Estimates, from a fitted model

RbAl(SO4)2 shows an ML-estimated refraction index of around 1.62.